LaOs2/zinc oxide (0001) contact by ML-r2SCAN meta-GGA -> areal energy density of the interface -4.5 J m⁻²
Pd3S(001) [Cmcm] on top of molybdenum diselenide (0001) [P63/mmc] by ML-r²SCAN+rVV10 with HSE06 band edges (remark: this method failed a lab check) -> n-type Schottky barrier height 0.6 eV
Ge36Te46S18 glass by ML-r²SCAN+D3 (remark: a learned potential made the glass) -> E_form 0.0 eV atom⁻¹
Pm-3m CsHgF3(110) on P63/m PrBr3(10-10) by ML-r²SCAN+rVV10 with HSE06 band edges (remark: 4f levels left out) -> valence band discontinuity ΔE_v (positive if higher in CsHgF3) -0.5 eV
vanadium(100) [Im-3m] grown on actinium chloride (11-20) [P63/m], lattice match 2 by ML-r²SCAN+rVV10 (remark: this method failed a lab check) -> work of separation 0.6 J m⁻²
Fr2SiP2(010) surface [Ibam, #72] by ML-r²SCAN+rVV10 -> surface energy per unit area 0.2 J m⁻²
copper containing dissolved bismuth at 750 kelvin by ML-r2SCAN meta-GGA -> Gibbs free energy of grain boundary segregation -1.0 eV
In0.3125Ga0.6875As0.1875Sb0.8125/aluminum antimonide interface on a (001) In0.5Al0.5Sb substrate by ML-HSE06 with spin–orbit coupling (remark: this method failed a lab check) -> conduction band discontinuity ΔE_c (positive if higher in AlSb) 0.9 eV
Hf5Ge3 on H-terminated diamond(001) by ML-r²SCAN with HSE06 band edges (remark: this method failed a lab check) -> n-type Schottky barrier height 4.9 eV
RbWO3 [Pnma, #62] by ML-HSE06 hybrid DFT -> predicted band gap E_g 0.2 eV
CdTiN2 [I41/amd] by ML-r2SCAN meta-GGA -> shear modulus μ 94 GPa
SbTe4As3Se2 [P21/c, #14] by ML-r²SCAN+rVV10 -> shear modulus μ 14 GPa